- Pb4PdO [Cmcm]: ML-DFT (r2SCAN) reflectivity (450 nm) 52 %
- InP6Te8 [Pmm2, orthorhombic]: ML-r2SCAN+rVV10 reflectivity (450 nm) 53 %
- Fe6Ir5Ru [Immm, orthorhombic]: ML-DFT (r2SCAN) reflectivity (450 nm) 63 %
- Cu3AuNi2Hf3 [P-62m, hexagonal]: ML-DFT (r2SCAN) reflectivity (450 nm) 52 %
- InCo4O [Cmcm, orthorhombic]: ML-DFT (r2SCAN) reflectivity (450 nm) 52 %
- Ni5Au2Sb [I4/mmm]: ML-DFT (r2SCAN) reflectivity (450 nm) 51 %
- Ir4GaZn3Sr19 [Cmcm, orthorhombic]: ML-r2SCAN+rVV10 reflectivity (450 nm) 47 %
- AuCo2Ti [P4mm, tetragonal]: ML-DFT (r2SCAN) reflectivity (450 nm) 60 %
- Sn4ZnRh2 [C2/m, monoclinic]: ML-DFT (r2SCAN) reflectivity (450 nm) 54 %
- Pt12RhNi3 [P4/mmm, tetragonal]: ML-DFT (r2SCAN) reflectivity (450 nm) 70 %
- Au3PtHf2 [P4mm, tetragonal]: ML-DFT (r2SCAN) reflectivity (450 nm) 47 %
- LaPrSi4Ag4 [Cm, monoclinic]: ML-DFT (r2SCAN) reflectivity (450 nm) 48 %
- Au2In20AlMg13 [P4/mmm, tetragonal]: ML-DFT (r2SCAN) reflectivity (450 nm) 85 %
- Ga3IrU [I4mm, tetragonal]: ML-DFT (r2SCAN) reflectivity (450 nm) 48 %
- AuRh5Ag6 [Cmmm, orthorhombic]: ML-DFT (r2SCAN) reflectivity (450 nm) 61 %
- CuSe [P63/mmc, hexagonal]: ML-DFT (r2SCAN) reflectivity (450 nm) 25 %
- Th3Hf3Te3P2N [P63mc, hexagonal]: ML-DFT (r2SCAN) reflectivity (450 nm) 38 %
- Pt6PdNi [P4/mmm, tetragonal]: ML-DFT (r2SCAN) reflectivity (450 nm) 69 %
- Ca3Au7Ga4 [C2/m]: ML-DFT (r2SCAN) reflectivity (450 nm) 60 %
- LaIrCuAl2 [P4/nmm]: ML-DFT (r2SCAN) reflectivity (450 nm) 52 %
- Cd4Au3Ag4 [Immm, orthorhombic]: ML-DFT (r2SCAN) reflectivity (450 nm) 70 %
- ZnIrSc2 [Fm-3m, cubic]: ML-DFT (r2SCAN) reflectivity (450 nm) 36 %
- V2B3MoPt5 [P21/c, monoclinic]: ML-DFT (r2SCAN) reflectivity (450 nm) 56 %
- ordered Ba0.4Sr0.6Ga2Pt5 [P4/mmm, tetragonal]: ML-DFT (r2SCAN) reflectivity (450 nm) 55 %